Learned estimates of DFT results for real and hypothetical materials.

When the (0001) face of CaBiIrO6 in P-31c, No. 163 is calculated with an ML model of the study of adsorption in HSE06+D4 (starting from r2SCAN+rVV10's structures), the HSE06-D4 adsorption energy of CO is -0.56 eV.